Machine-learning estimates for known or invented materials (not simulated directly).

With ML-r2SCAN+rVV10, we obtain for Na₄Ca₂As (space group P3̄m1) a bulk modulus of 12.5 GPa.
Calculations on Pnma InSbS3(001) on P63/mmc MoSe2(0001) with ML-r2SCAN+rVV10 with HSE06 band edges yield a barrier height for holes going from the film to the substrate of -1.14 eV.
Calculations on C₁₄H₁₈Cl₂N₆O₆ (space group P1̄) with ML-r2SCAN+rVV10 yield a bulk modulus of 15.7 GPa.
Calculations on Th₃AsP₂F₃ (space group R3̄c) with ML-r2SCAN meta-GGA (remark: without LO-TO splitting) yield an ω_max(Γ) of 361 1/cm.
With ML-r2SCAN+rVV10, we obtain for non-crystalline Sn₁₆.₈Ga₁₁.₄In₈.₄O₆₃.₄ (remark: a learned potential made the glass) a modulus of elasticity in tension of 124 GPa.
Calculations on non-crystalline Hf₁₈.₅Zn₁₅.₄Al₃.₉Y₁.₆O₆₀.₆ with ML-r2SCAN meta-GGA (remark: a learned potential made the glass) yield a static dielectric constant ε_0 of 16.5.
Calculations on Hf₃Mg₂BiTe₈ (221) (space group P4/mbm) with ML-r2SCAN+rVV10 yield an E_vac − E_F of 4.22 eV.
With ML-HSE06 hybrid DFT, we obtain for the K_Ba defect in Ba₄Nb₂O₉ (space group P6₃/m) (remark: further charges may be stable) a (+1/0) charge transition level above the VBM of 0.74 eV.